Estimates for ideal, clean interfaces

ML-r2SCAN+rVV10 gives Fm3̄m Na₂Se(110)/Imma BaPbO₃(001) a work of separation per unit area of 0.99 J m-2.

ML-r2SCAN+rVV10 gives I4mm Pb₂ZrTiO₆(100) [perovskite (110)]/Pnma CaSnO₃(001) a work of separation per unit area of 3.05 J m-2.

ML-r2SCAN+rVV10 predicts that Pm3̄m LaCd(110)/Pnnm PtGe₂(101) has a work of separation per unit area of 2.44 J m-2.

ML-r2SCAN+rVV10 predicts that Pbcn Mo2C(101) on P63/mmc InSe(0001) (remark: this method failed a lab check: work of separation) has a work of separation per unit area of 1.51 J m-2.

ML-r2SCAN+rVV10 predicts that Rh(111) on TiO2-ended BaTiO3(001) (cubic perovskite structure) (remark: this method failed a lab check: a work of adhesion's change between two substrates) has an interface separation energy of 1.78 J m-2.

ML-r2SCAN+rVV10 gives P6₃/mmc AlTi₄N₃(0001)/P6₃/mmc Ru(101̄1) a work of separation per unit area of 6.34 J m-2.

ML-r2SCAN+rVV10 predicts that C2/m NbTe₂(201̄)/R3̄ SbI₃(0001) (remark: this method failed a lab check: work of separation) has a work of separation per unit area of 0.23 J m-2.

ML-r2SCAN+rVV10 gives P6222 NbSi2(10-10) on P21/c As2S3(010) (remark: this method failed a lab check: work of separation) a work of separation per unit area of 1.83 J m-2.

ML-r2SCAN+rVV10 gives P4/mmm BaNb₄O₆(001)/Fm3̄m Al(100) a work of separation per unit area of 1.26 J m-2.

ML-r2SCAN+rVV10 gives I4/mcm Cr₅B₃(101)/Pm3̄m YbIn(110) a work of separation per unit area of 3.34 J m-2.

ML-r2SCAN+rVV10 predicts that F4̄3m ZrCoBi(100)/F4̄3m InP(110) has a work of separation per unit area of 1.53 J m-2.

ML-r2SCAN+rVV10 predicts that P42/mnm MoO2(100) on Pn-3m SiC2N4(111) (remark: this method failed a lab check: work of separation) has a work of separation per unit area of 1.21 J m-2.

ML-r2SCAN+rVV10 predicts that Fm3̄m LaH₂(111)/F4̄3m AlP(111)A (remark: this method failed a lab check: work of separation) has a work of separation per unit area of 1.78 J m-2.

ML-r2SCAN+rVV10 gives P6̄m2 TaN(101̄0)/R32 Ni₃S₂(101̄1) a work of separation per unit area of 1.17 J m-2.

ML-r2SCAN+rVV10 gives Cmcm TiSi₂(001)/P6/mmm NbB₂(0001) a work of separation per unit area of 4.59 J m-2.

ML-r2SCAN+rVV10 predicts that R3̄m RbDyS₂(0001)/C2/m As₂Te₃(001) has a work of separation per unit area of 0.32 J m-2.